Learned estimates of DFT results (not calculations)

ML-DFT-r2SCAN run on Ca₃AtO₆ in R3̄, no. 148 finished: electron effective mass = 1.95 m0